ML estimates for materials that may not exist:

ML-r²SCAN run on KBa₂InSO₇ (space group Fmm2) finished: widest phonon gap = 205 cm-1
ML-r²SCAN run on Cs₃AgO₂ (space group P2₁/c) finished: predicted least direct gap with spin-orbit coupling = 2.13 eV